A fitted model's guesses for possibly hypothetical materials (not simulated directly):

According to ML-r2SCAN+rVV10 with HSE06 band edges, monolayer GaSe on a PdBi₂ electrode (remark: this method failed a lab check) has an n-type Schottky barrier height of 0.51 eV. According to an ML model of the study of a defect (r2SCAN, against HSE06's band edges), a Ni interstitial defect in CuAg₂PS₄ (space group I-4) (remark: further charges may be stable) has a ΔH_f of the defect at E_F = E_VBM + E_g/2 in its most favorable growth limit of 1.82 eV. According to ML-r2SCAN on a learned potential's paths, Se vacancy diffusion in manganese yttrium selenide (MnY₃Se₆) (space group R3) (path: the easiest) has an activation barrier for hopping of 0.74 eV. According to ML-r²SCAN, ordered Zn₀.₅Cd₀.₅GaPdO₄ (space group Cm) has a compression modulus of 159 GPa. At the ML-r2SCAN+rVV10 level, the (10-1) surface of TeSeO (space group P21/m) (from the bulk band edges) shows an IP of 5.57 eV. According to ML-r2SCAN+U and HSE06, Al₄CoB₂O₁₀ (space group P2₁/c) has a total (electronic + ionic) dielectric constant of 9.2. According to ML-r²SCAN, the La-Fe-Al compound LaFe₃Al₂ (space group P6/mmm) has an orientation-averaged linear expansion coefficient α(300 K) of 12.0 ppm/°C. At the ML-r2SCAN+U level, Co₂IF₃ (space group Imma) shows a compression modulus of 47.3 GPa. According to ML-r2SCAN+rVV10 with HSE06 band edges, the Al₃Sc(111)/Pb-terminated PbTiO₃(100) interface has an n-type Schottky barrier height of 0.80 eV. According to ML-r2SCAN+rVV10, Fm-3m Ba2MgWO6(100) on P-4m2 Ga2AsP(100) [zincblende (110)], fit 2 (remark: this method failed a lab check) has a work of separation (WoS) of 0.83 J m-2. According to ML-HSE06 + SOC, AlAs0.6875P0.3125/AlAs0.125P0.875 on GaAs(110) (remark: this method failed a lab check) has a valence band offset ΔE_v (positive if lower in AlAs₀.₁₂₅P₀.₈₇₅) of 0.20 eV. According to ML-r²SCAN, Dy2Hg3Sn3 (space group Pmmm) has an intrinsic resistivity at 300 K of 24.3 μΩ·cm.